Q: What does ML-hybrid DFT (HSE06) give for orthorhombic Dy3TaAsSe4 (No. 71) (remark: 4f levels left out)?
A: The estimated band gap is 0.00 eV.

Task: estimate the ML-hybrid DFT (HSE06) result for monoclinic Mg2GaSbN4 (No. 15).
Answer: estimated band gap 2.58 eV

Task: estimate the ML-hybrid DFT (HSE06) result for monoclinic Ag2BeSiO4 (No. 7).
Answer: estimated band gap 2.78 eV

Q: What does ML-hybrid DFT (HSE06) give for cubic RbKU2O6 (No. 225)?
A: The estimated band gap is 3.70 eV.

Task: estimate the ML-hybrid DFT (HSE06) result for monoclinic BaHgGaCl7 (No. 15).
Answer: estimated band gap 4.24 eV

Q: What does ML-hybrid DFT (HSE06) give for tetragonal KNa2SiS4 (No. 121)?
A: The estimated band gap is 2.06 eV.

Task: estimate the ML-hybrid DFT (HSE06) result for orthorhombic HfSnO4 (No. 47).
Answer: estimated band gap 3.84 eV

Task: estimate the ML-hybrid DFT (HSE06) result for hexagonal YCuNiS4 (No. 187).
Answer: estimated band gap 0.00 eV

Task: estimate the ML-hybrid DFT (HSE06) result for rhombohedral Li3GeSe3 (No. 148).
Answer: estimated band gap 2.73 eV

Q: What does ML-hybrid DFT (HSE06) give for CsK2Mg2F7 (I4/mmm)?
A: The estimated band gap is 8.84 eV.

Q: What does ML-hybrid DFT (HSE06) give for Ba2Sr4Si3Sn6S24 (P-1)?
A: The estimated band gap is 2.81 eV.

Task: estimate the ML-hybrid DFT (HSE06) result for FeCo2RuN (P4/mmm).
Answer: estimated band gap 0.00 eV